| Crystal | Space group | Case | Functional | Remark | Result |
|---|---|---|---|---|---|
| InTaO4(11-1) with a WSe2(0001) overlayer | - | - | ML-r2SCAN+rVV10 with HSE06 band edges | - | valence band discontinuity ΔE_v (positive if higher in WSe2) 2.85 eV |
| KTaO3–K0.5Ag0.5Ta0.5Sb0.5O3 heterointerface, pseudomorphic on SrSn0.25Ti0.75O3(001) | - | - | an ML model of a dielectric-dependent hybrid + spin-orbit coupling | this method failed a lab check | valence band discontinuity ΔE_v (positive if higher in KTaO3) -0.14 eV |
| Ni3MnO2F8(11-1) surface | C2/c | from the bulk band edges | ML-r2SCAN meta-GGA | - | IP 7.51 eV |
| BiPd2Si | Cmcm | - | ML-r2SCAN meta-GGA | - | shear modulus 30.6 GPa |
| ZnGa4Sc5 | P2/m | - | ML-r2SCAN meta-GGA | - | heat of formation -0.58 eV/atom |
| Te70Se17Ge13 glass | - | - | ML-r2SCAN+rVV10 | a learned potential made the glass | elastic modulus 18.2 GPa |
| bilayer AgCrP2Se6 | - | - | ML-r2SCAN+rVV10 | this method failed a lab check | ideal work of separation 0.263 J/m^2 |
| Sr3Ca2P2Te2 | R-3m | - | ML-HSE06 hybrid DFT | - | estimated band gap E_g 2.06 eV |
| a-ZrO2 with a crystalline ScTiN2 metal gate, with 4.5 interfacial O atoms per nm² | - | - | ML-r2SCAN meta-GGA | a learned potential made the glass | unrelaxed work of separation 5.08 J/m^2 |
| Ni3B/Si(111), with interfacial Al | - | - | ML-r2SCAN with HSE06 band edges | this method failed a lab check | electron Schottky barrier 0.59 eV |
| Li/4H-SiC(000-1) | - | - | ML-r2SCAN with HSE06 band edges | this method failed a lab check | electron Schottky barrier 2.36 eV |
| In4V2Sc(101) surface | I4/mmm | - | ML-BEEF-vdW, on RPBE's structures | - | ΔE_ads of H* (DFT, BEEF-vdW) -0.27 eV |
| HfRh3(100) surface | Pmmn | - | ML-r2SCAN meta-GGA | - | E_vac − E_F 4.64 eV |
| PbTiO3–NaSb0.25Nb0.75O3 heterointerface, pseudomorphic on NaSbO3(001) | - | - | an ML model of a dielectric-dependent hybrid + spin-orbit coupling | this method failed a lab check | conduction band discontinuity ΔE_c (positive if higher in NaNb0.75Sb0.25O3) -0.04 eV |
| W3Co2Au3 | P-1 | - | ML-r2SCAN meta-GGA | - | heat of formation 0.16 eV/atom |
| Zn4Be4Te7S | P-1 | - | ML-r2SCAN+rVV10 | - | direction-averaged phonon thermal conductivity of the isotopically pure crystal at 300 K from the Boltzmann transport equation with r2SCAN 11.5 W m⁻¹ K⁻¹ |
| In0.5Ga0.5As/ZnS0.25Se0.0625Te0.6875 on InP(001) | - | - | ML-HSE06 + spin-orbit coupling | this method failed a lab check | conduction band discontinuity ΔE_c (positive if higher in ZnS0.25Se0.0625Te0.6875) 0.94 eV |
| SnIn2S5 | P-3m1 | - | ML-r2SCAN+rVV10 | - | bulk modulus K 39.3 GPa |
| Ag2InGa2 | P63/mmc | - | ML-r2SCAN meta-GGA | - | heat of formation 0.02 eV/atom |
| ZrO2-TiO2-B2O3 glass (molar ratio 71:21.5:7.5) | - | - | ML-r2SCAN with HSE06's shift | a learned potential made the glass; this method failed a lab check | estimated Tauc bandgap E_g 4.42 eV |
| VBaKO4 | Pnma | - | ML-r2SCAN meta-GGA | - | hole mass 4.4 mₑ |
| Cu3Sn(001) on Bi2Te2S(0001) | - | - | ML-r2SCAN+rVV10 with HSE06 band edges | this method failed a lab check | electron Schottky barrier -0.72 eV |
| DyKS2 | R-3m | - | ML-r2SCAN+rVV10 | 4f levels left out | estimated band gap E_g 2.64 eV |
| Ag4Zr3 | I4/mmm | - | ML-r2SCAN meta-GGA | - | shear modulus 47.4 GPa |